A fitted model's guesses for known or invented materials:

[ML-r²SCAN] Li2GePbSe4 in P4/ncc, no. 130: stiffness matrix element C12 = 20 GPa
[ML-r²SCAN] Mn3NiIr2As3 in Amm2, no. 38: ħω_p,min = 2.06 eV
[ML-r2SCAN+rVV10 shifted to the HSE06 gap] CH3OSBr in Pmm2: direct absorption onset at α = 1 μm⁻¹ = 3.67 eV
[ML-r²SCAN] MgAl3Se4S in P1, no. 1, calculated at 300 K: phonon thermal diffusivity D_ph = 5.0 mm²/s
[ML-r²SCAN] ZnNiRh2C2O9 in P3, no. 143: vibrational free energy F_vib at T = 200 K = 86.2 meV per atom
[ML-r2SCAN+U shifted to the HSE06 gap] Ca3Cr2Se4O14 in C2/c: refractive index at a wavelength of 589 nm = 1.88
[ML-r²SCAN] Sr2Co2Ag2BSb4Rh in I4/mmm, no. 139: negative of the ratio of the real to the imaginary part of the permittivity at 633 nm = 0.04
[ML-r2SCAN + spin-orbit coupling] Rb2SrMgBr6 in Fm-3m, no. 225: linear spin-splitting coefficient for holes = 0.0000 eV Å
[ML-r2SCAN+rVV10] Zr8H14O10S2 in P21, no. 4: cohesive energy per atom = 5.28 eV per atom
[ML-r2SCAN+rVV10] Ru2Re(NH3)10Cl10 in C2/m, no. 12: max. atomic-sphere spin moment m_s = 1.57 Bohr magnetons
[ML-r²SCAN] GaZn3 in Pm-3m, no. 221: T_D derived from the average phonon frequency = 220 K
[ML-r2SCAN+U] CuZnPdO4 in Imma, no. 74: κ_L,min = 1.31 W m-1 K-1
[ML-r²SCAN] Au7PtSi8 in R32, no. 155: max. plasma freq. = 3.57 eV
[ML-r²SCAN] Mg4HfN4 in P-1, no. 2: polaron-renormalized electron effective mass = 0.381 m0
[ML-r²SCAN] Ac2PtGe2 in Amm2: imaginary part of the dielectric function at 633 nm = 15.7
[ML-r²SCAN] FeNiBeSb in F-43m, no. 216: μ_0M_s = 0.005 T
[ML-r²SCAN] Ba6Cu4Sb9As2 in R-3m, no. 166: stiffness matrix element C33 = 77 GPa
[ML-r²SCAN] Ge2CuSi in Fm-3m, no. 225: V/N = 18.0 Å³ per atom
[ML-r2SCAN+U] Ga3In2Sb3O14 in P4/n: valence band DOS mass = 5.9 m0
[ML-r²SCAN] RuRh7 in Fm-3m: bulk modulus B = 292 GPa
[ML-r2SCAN+rVV10] BiY6Se5 in C2/m, no. 12: r.m.s. Fermi speed = 5.54 ×10⁵ m/s
[ML-r²SCAN] Ba6TiZn6 in C2/m, no. 12: stiffness matrix element C44 = 11.5 GPa
[ML-r²SCAN] Ca2HfFe in P4mm: stiffness matrix element C44 = 20.4 GPa
[ML-r²SCAN] Ca3Ni2 in Cmmm, no. 65: R(550 nm) = 52.1 %
[ML-r²SCAN] Sr2AgInO4 in P4/mmm, no. 123: linear birefringence = 0.077
[ML-r²SCAN] HfNb2Mo8 in C2/m, no. 12: imaginary part of the dielectric constant due to interband transitions at 1.25 eV = 39.7
[ML-r²SCAN] V6Au2HfN in P4/mmm, no. 123: relative change in magnetic moment per unit volumetric strain, (dM/M)/(dV/V) = 2.37
[ML-r²SCAN] Hf2ZnAl3 in P63/mmc, no. 194: imaginary part of the dielectric constant due to interband transitions at 2 eV = 24.8
[ML-r²SCAN] HfSc16Mn4InAu2 in Imm2, no. 44: real part of the dielectric function at 633 nm = -0.5
[ML-r2SCAN+rVV10] Ga2Se5 in I4/m, no. 87, calculated at 300 K: median lifetime of heat-carrying phonons = 22.3 ps
[ML-r²SCAN] TiMn3Pd6C2S12 in Imm2: ħω_p,min = 0.81 eV
[ML-r²SCAN] Ca3Ni6Pd2Pt in R-3m, no. 166: electronic density of states at the Fermi level N(E_F) = 0.561 per eV per atom